Estimates for ideal, clean interfaces

crystal; functional; remark; work of separation W_sep [J m⁻²]
hexagonal Zr(0001)/tetragonal RbAgO(101) stack; ML-estimated r2SCAN+rVV10; this method failed a lab check: work of separation; 2.49
P4/mmm CoPt(001) on P-4m2 Ga2AsP(100) [zincblende (110)]; ML-estimated r2SCAN+rVV10; this method failed a lab check: work of separation; 3.17
Pm-3m CoAl(110) on Pnma LaScO3(001); ML-estimated r2SCAN+rVV10; this method failed a lab check: work of separation; 1.65
orthorhombic FeAl6(111)/fcc Cu(110) stack; ML-estimated r2SCAN+rVV10; -; 3.19
cubic Nb3Ge(110)/half-Heusler VFeSb(110) stack; ML-estimated r2SCAN+rVV10; this method failed a lab check: work of separation; 3.82
tetragonal Hf3Si2(111)/trigonal Pr2O2S(01-11) stack; ML-estimated r2SCAN+rVV10; this method failed a lab check: work of separation; 1.7
Fm-3m PrH2(110) on Fd-3m TiW(110) [bcc (110)]; ML-estimated r2SCAN+rVV10; -; 2.24
Rh(001) on top of Mo2C(110); ML-estimated r2SCAN+rVV10; this method has passed no lab check, and failed one on pairs that react; 4.98
Pm-3m TbHg(110) on Pnma MoO3(100); ML-estimated r2SCAN+rVV10; this method failed a lab check: work of separation; 3.2
Pm-3m BaZrO3(100) on F-43m TiCoSb(110); ML-estimated r2SCAN+rVV10; -; 1.68
cubic CoSi(100)/cubic CsH(110) stack; ML-estimated r2SCAN+rVV10; this method failed a lab check: work of separation; 1.02
monoclinic TaAs2(20-1)/rhombohedral PdCoO2(01-12) stack; ML-estimated r2SCAN+rVV10; -; 1.6
Fm-3m NdTe(100) on Fm-3m Au(111); ML-estimated r2SCAN+rVV10; -; 1.63
Fm-3m MgO(100) on R-3m RbLaS2(10-14); ML-estimated r2SCAN+rVV10; -; 0.51
Os(0001) on top of BiOCl(001); ML-estimated r2SCAN+rVV10; this method failed a lab check: a work of adhesion's change between two substrates; 0.46
antifluorite Rh2P(111)/MAX-phase Zr2InN(10-10) stack; ML-estimated r2SCAN+rVV10; -; 2.24
Zn(0001) on top of TiC(001); ML-estimated r2SCAN+rVV10; this method has passed no lab check, and failed one on pairs that react; 1.79
hexagonal Co(10-10)/tetragonal Ta2Ni(211) stack; ML-estimated r2SCAN+rVV10; -; 5.19
antifluorite Be2C(111)/orthorhombic PbCl2(001) stack; ML-estimated r2SCAN+rVV10; -; 0.4
I-42d ZnGeAs2(100) on I41/a BaMoO4(001); ML-estimated r2SCAN+rVV10; -; 0.68
brownmillerite Ba2In2O5(100)/2H-AgAlO2(10-10) stack; ML-estimated r2SCAN+rVV10; -; 1.36
tetragonal MnPd(110)/cubic LaCd(110) stack; ML-estimated r2SCAN+rVV10; -; 2.53
cubic YN(100)/rock-salt MgO(100) stack; ML-estimated r2SCAN+rVV10; -; 0.56
Pmn21 Ag3PS4(100) on Pnma SrZnO2(101); ML-estimated r2SCAN+rVV10; -; 0.92
orthorhombic Rb2ZnCl4(011)/tetragonal BaHI(001) stack; ML-estimated r2SCAN+rVV10; -; 0.22
cubic LaPt2(111)/cubic Cs2GeF6(111) stack; ML-estimated r2SCAN+rVV10; this method failed a lab check: work of separation; 0.65
zinc-blende ZnTe(100)/trigonal HfS2(0001) stack; ML-estimated r2SCAN+rVV10; -; 0.26
tetragonal CoPt(100)/rhombohedral Sr3P2O8(01-12) stack; ML-estimated r2SCAN+rVV10; this method failed a lab check: work of separation; 0.81
rhombohedral Ti8C5(0001)/rhombohedral RbDyO2(0001) stack; ML-estimated r2SCAN+rVV10; this method failed a lab check: work of separation; 0.47
cubic LaZn(110)/orthorhombic LiC(101) stack; ML-estimated r2SCAN+rVV10; this method failed a lab check: work of separation; 1.11
rhombohedral MgTiO3(01-12)/rhombohedral Fe2O3(01-12) stack; ML-estimated r2SCAN+rVV10; -; 3.05
chalcopyrite AgGaTe2(101)/hexagonal BN(0001) stack; ML-estimated r2SCAN+rVV10; -; 0.23